# Output of a DFT surrogate for materials that may not exist (not calculations)

[ML-r2SCAN] In4Nb7Mo5O24 in Pm, no. 6: modulus of rigidity = 33.4 GPa